Neural-network predictions for materials that may not exist.

1. indium(II) oxide (110) (Pnnm, No. 58), from the bulk band edges: ML-r²SCAN ionization energy 5.4 eV
2. cubic KTaO₃(110) covered by cubic Ir(111): ML-r2SCAN+rVV10 with HSE06 band edges (remark: this method failed a lab check) n-type Schottky barrier height 0.2 eV
3. monolayer ZrS₃/PtTe₂: ML-r2SCAN+rVV10 rigid work of separation 0.3 J m⁻²
4. As₆H₁₀ (P-1, No. 2): ML-HSE06 predicted bandgap 2.8 eV